Estimates, from a fitted model

For each compound: ML-estimated Debye temperature [K]; ML-estimated shear modulus μ [gigapascals]; ML-estimated bulk modulus [GPa]; ML-estimated thermal conductivity k [W/m·K]; ML-estimated highest phonon frequency [cm^-1]
ErZnCu4: 296 46.8 111 38.6 268
NdCoC: 328 47.9 133 6.3 783
PdIrFe2 [P4/mmm]: 335 87 190 38.6 245
Li₈GeS₆ [Pna2₁]: 423 22.5 39.0 2.93 480
Co1.9Mn0.1GeO4: 513 66 186 4.74 772
CaCo₀.₆₂₄Ni₁.₂₆₆As₁.₉Sb₀.₁: 285 39.5 71 14.8 269
Al₀.₂Si₀.₈ [Fm-3m]: 497 46.4 89 35.1 452
EuSmGe₃ [Cmce]: 247 37.5 64 6.4 238
Pd2W2Br2O5: 197 19.3 36.6 2.25 890
Cu₂NiAs₂: 271 35.3 107 15.2 263
Ru2Mo3Sb: 322 74 232 7.0 268
Gd₅Ni₃.₉Pt₀.₁: 190 21.1 61 5.4 198
Na₃In₆₀ [Pm-3n]: 130 8.6 38.9 27.8 147
LaAlPt: 212 29.9 98 9.4 286
K₀.₉₅Ni₁.₈₅Mg₀.₀₁S₂: 273 22.2 43.8 3.00 373
Au0.92Zr0.08: 159 29.0 155 40.9 163
Nb₀.₆Mn₂.₄ [P6₃/mmc]: 422 88 151 8.0 321
SrPd₁₃: 272 48.3 164 39.2 225
CrBi₃: 127 14.9 44.3 6.8 164
Ir5Sn4: 259 70 182 11.9 229
Mg₈Pd: 346 22.1 44.3 61 281
CaZrFe₂Sb₂: 275 39.3 73 2.33 262
La(AlPd)₂: 217 25.9 98 18.4 287
GePbS2: 192 17.5 40.8 0.84 326